## SrGa2Bi2 (P-3m1)
ML-r2SCAN results
DOS at the Fermi level: 0.046 per eV per atom

## Cu2Mn2BiS6 (C2/m)
ML-r2SCAN results
DOS at the Fermi level: 0.30 per eV per atom

## Cr₃Co₃NiIr₃Pd₂ (No. 186)
ML-r2SCAN results
DOS at the Fermi level: 0.8 per eV per atom

## CuGaCrTe₃ (No. 83)
ML-r²SCAN+rVV10 results
DOS at the Fermi level: 0.28 per eV per atom

## SmRh2Ru3 (P4/mmm)
ML-r2SCAN results
DOS at the Fermi level: 1.0 per eV per atom

## LaNiGa (C2/m)
ML-r2SCAN results
DOS at the Fermi level: 0.49 per eV per atom

## TiMn₃Zn₂C₂ (No. 156)
ML-r2SCAN results
DOS at the Fermi level: 0.39 per eV per atom

## Sc5Cu4Ni (P4/mmm)
ML-r2SCAN results
DOS at the Fermi level: 0.64 per eV per atom

## ThCu2Ga3 (P6/mmm)
ML-r2SCAN results
DOS at the Fermi level: 0.31 per eV per atom

## Pd₄Ag₃Au (No. 139)
ML-r2SCAN results
DOS at the Fermi level: 0.42 per eV per atom

## Zr₄CN₂Cl₂ (No. 164)
ML-r2SCAN results
DOS at the Fermi level: 0.25 per eV per atom

## Ag₂In₂Sr (No. 127)
ML-r2SCAN results
DOS at the Fermi level: 0.40 per eV per atom